Estimates, from a fitted model

Columns: ML-estimated lattice constant c [Å]; ML-estimated volume per atom [Å³]; ML-estimated highest phonon frequency [THz]; ML-estimated linear thermal expansion coefficient [10⁻⁶/K]
Nb3EuO6 (P6322) | 11.1 12.62 20.9 8
Ba0.5Sb0.36Ti0.5Co0.64O3 (P4mm) | 12.6 12.29 23.9 10
BaCsAs (No. 189) | 7.3 40.2 4.50 23
Zr₀.₀₆Ni₀.₉₄Gd₂Si₂ (No. 127) | 4.99 19.66 10.5 12
K₂GeCl₆ (No. 186) | 8.4 26.3 10.5 37
Fe₅V₃Ge₂ (No. 127) | 4.57 12.14 9.80 11
YbRh₁.₉Co₀.₁Si₂ (No. 139) | 10.2 15.76 13.0 10